Estimates, from a fitted model

Columns: ML-estimated formation enthalpy [eV/atom]; ML-estimated melting temperature T_m [K]; ML-estimated mean atomic volume [Å³]; ML-estimated thermal conductivity λ [W m⁻¹ K⁻¹]; ML-estimated Debye temperature [K]
Eu$_{12}$HfBr$_{18}$O$_5$ is -2.64 1221 28 1.0 179
Pd$_2$C (Fm$\bar{3}$m) is 0.11 1451 12.3 27 274
BGe2Tm is -0.55 1462 16.2 18 322
V$_{0.9215}$Ti$_{0.0485}$P$_2$ is -0.63 1680 13.6 9 709
V2Pt is -0.38 1973 14.2 12 376
AlF$_4$Li is -3.72 985 10.3 7.0 602
Ga$_{12}$Te is -0.11 525 20 23 243
Mg$_2$Rh is -0.40 1199 17.1 58 347